A fitted model's guesses for known or invented materials (not calculations).

Fddd TiGe2(010) on P63/mmc GaS(0001) | ML-r²SCAN+rVV10 with HSE06 band edges (remark: this method failed a lab check) | electron barrier height: 0.63 eV
YGe3 (001) [Cmcm] on a GeO2 (100) [P4_2/mnm] substrate | ML-r²SCAN+rVV10 with HSE06 band edges (remark: this method failed a lab check) | electron barrier height: -0.08 eV
C2/m CuAl(10-1) on P-3m1 CaZn2P2(10-11) | ML-r²SCAN+rVV10 with HSE06 band edges (remark: this method failed a lab check) | electron barrier height: 0.83 eV
Ti (0001) [P6_3/mmc] on a Cu3VS4 (100) [P-43m] substrate | ML-r²SCAN+rVV10 with HSE06 band edges (remark: this method failed a lab check) | electron barrier height: 0.71 eV